Estimates for ideal, clean interfaces

formula & theory & remark & ideal work of separation [J m-2] \\
\hline
RuAl(110) in contact with LiCl(110) & ML-predicted r²SCAN+rVV10 & this method failed a lab check: a work of adhesion's change between two substrates & 0.62 \\
Fm-3m Au(100) covered by P4/mmm TaRu(101) & ML-predicted r²SCAN+rVV10 & - & 3.61 \\
Cmc21 Al4CO4(110) covered by P212121 GeF2(101) & ML-predicted r²SCAN+rVV10 & - & 1.17 \\
Fm-3m Yb(111) on P4132 Ta3Al2C(110) & ML-predicted r²SCAN+rVV10 & - & 2.3 \\
Im-3m K(100) covered by P63/mmc Mo2GaC(0001) & ML-predicted r²SCAN+rVV10 & - & 1.14 \\
Cmc21 BaZnF4(110) covered by F-43m SiGe(110) & ML-predicted r²SCAN+rVV10 & - & 1.36 \\
I4/mmm In(101) covered by P6222 NbSi2(0001) & ML-predicted r²SCAN+rVV10 & - & 1.84 \\
Pmn21 TaIrTe4(001) covered by Pnma Pt3Ge2(001) & ML-predicted r²SCAN+rVV10 & - & 0.55 \\
Fm-3m ScAs(100) on Pnnm CrB4(100) & ML-predicted r²SCAN+rVV10 & - & 3.07 \\
Fm-3m Ir(111) on R-3c IrF3(0001) & ML-predicted r²SCAN+rVV10 & this method failed a lab check: work of separation & 2.06 \\
P42/mnm MgSb2O6(001) covered by Fm-3m Rh2P(111) & ML-predicted r²SCAN+rVV10 & this method failed a lab check: work of separation & 2.1 \\
Zn(0001) in contact with Y2Si2O7(110) & ML-predicted r²SCAN+rVV10 & this method failed a lab check: a work of adhesion's change between two substrates & 0.67 \\
Pm-3m FeCo(110) on Fd-3m NdPt2(111) & ML-predicted r²SCAN+rVV10 & - & 3.54 \\
Pm-3m ThRh3(100) covered by P4/mbm YB4(110) & ML-predicted r²SCAN+rVV10 & - & 4.8 \\
Pm-3n Nb3Sn(110) covered by Pm-3m HfRu(110) & ML-predicted r²SCAN+rVV10 & - & 4.05 \\
Pm-3n W(111) on P4/mmm FePd(101) & ML-predicted r²SCAN+rVV10 & - & 4.31 \\
Pm-3m PrCd(100) covered by Fm-3m Th(110) & ML-predicted r²SCAN+rVV10 & - & 1.97 \\
Fm-3m NbN(100) on Pnma BaH2(011) & ML-predicted r²SCAN+rVV10 & this method failed a lab check: work of separation & 1.3 \\
Ti(0001) in contact with CeO2(111) & ML-predicted r²SCAN+rVV10 & this method failed a lab check: a work of adhesion's change between two substrates & 3.89 \\
P63/mmc NbSe2(0001) on Pm-3n Mo3Si(100) & ML-predicted r²SCAN+rVV10 & - & 2.18 \\
C2/m NbSb2(20-1) covered by I4/mmm TiAl3(112) & ML-predicted r²SCAN+rVV10 & - & 1.89 \\
Rh(111) in contact with Ti-terminated Ti2SC(0001) & ML-predicted r²SCAN+rVV10 & this method has passed no lab check, and failed one on pairs that react & 5.84 \\
P63/mmc Ti2InN(0001) on C2/m NbSb2(001) & ML-predicted r²SCAN+rVV10 & - & 3.98 \\
TiAl(101) in contact with Nb2C(0001) & ML-predicted r²SCAN+rVV10 & this method has passed no lab check, and failed one on pairs that react & 4.33 \\
I4/mmm TaNi2(001) covered by P4/mmm FeNi(101) & ML-predicted r²SCAN+rVV10 & - & 4.34 \\
P41212 SiO2(100) covered by P4/mmm BaNb4O6(100) & ML-predicted r²SCAN+rVV10 & this method failed a lab check: work of separation & 2.72 \\
P-3m1 Sc2C(0001) on P63/mmc Nd(0001) & ML-predicted r²SCAN+rVV10 & - & 2.12 \\
Fm-3m GeTe(100) covered by P-3m1 SrMg2N2(0001) & ML-predicted r²SCAN+rVV10 & - & 0.9 \\
P63/mmc Ti3Al(10-10) covered by Cmcm Pd3S(111) & ML-predicted r²SCAN+rVV10 & - & 4.15 \\
P21/c ZrO2(110) covered by Fm-3m VN(100) & ML-predicted r²SCAN+rVV10 & this method failed a lab check: work of separation & 1.43 \\
Pm-3m SrTl(100) on P63mc CuI(10-10) & ML-predicted r²SCAN+rVV10 & this method failed a lab check: work of separation & 1.16 \\
I-4 Ni3P(100) covered by Fm-3m YP(100) & ML-predicted r²SCAN+rVV10 & - & 2.31 \\